Estimates, from a fitted model

For each compound: ML-estimated average volume per atom [Å³]; ML-estimated highest Raman-active frequency [cm⁻¹]
Ca1 Mg1 O7 P2: 11.61 1203
ReH6C3O3Se: 11.73 3141
ReGaSi$_{0.92}$Al$_{0.08}$: 13.77 437
Ir1 Sb1 Sc1: 19.22 238
cesium zinc tungsten oxide (CsZn₀.₃₉W₁.₆₁O₆): 15.71 995
Ag$_{2}$PO$_{2.4}$S$_{0.6}$F: 14.64 1090
Cs1 F1 O1: 23.4 833
Hf3 La1 N1: 20.6 412
Cl12 Na2 O1 Zr3 (R$\bar{3}$m): 25.6 487
Mn$_{0.55}$Zn$_{0.45}$Se: 23.9 228
CsSr4CuSi4O4: 20.9 663
HoMgB14: 8.48 1067
Ge4 Sc2 Ta3: 17.36 309
O4 Rb3 Sb1: 21.0 686
Cl1 H3 I1 K1 O3: 15.77 2443
CaFeI5: 38.8 224
B4 Ce1 V4: 11.50 759
Mn4 Si1: 12.00 361
Co1 Li2 O4 Si1: 10.26 971
Dy1 Ge4 Ho2: 21.3 241
Hf1 I2: 31.4 188
As1 I7 (Pnma): 42.0 240
RbNa2YbP2O8: 13.45 1115
H1 O4 P2 Rb1: 15.51 1904
K4SrMg3AlF15: 13.85 603
Pr4S3O10F6: 13.54 1098
Ba2.63Sr0.37Bi2FeO9: 14.98 635
In3 O1: 21.4 283
As1 Ce1 O1: 19.14 413
Fe1 O4 Sc3: 11.79 599
Ag3 Ba2 Na1 S5: 23.8 363
Pr3F2Se2NbO4: 16.92 676